Values estimated by a neural network for possibly hypothetical materials (not simulated directly)

Ga2MgSiAs4 in I-42m, substitutional Li on the Mg site (LiMg) by ML-r2SCAN with HSE06 band edges (remark: further charges may be stable) → (0/−) charge transition level above the VBM 0.0 eV
Sr2OCN2 in R-3m, substitutional Pt on the N site (PtN) by ML-HSE06 (remark: further charges may be stable) → (0/−) charge transition level above the VBM 2.6 eV
Na5SiAs3 in P2_1/c, As antisite on the Na site (AsNa) by ML-DD-RSH-CAM (remark: further charges may be stable) → (0/−) charge transition level above the VBM 1.5 eV
Nb3GaN6 in R3, N monovacancy (VN) by ML-DD-RSH-CAM (remark: further charges may be stable) → (0/−) charge transition level above the VBM 2.2 eV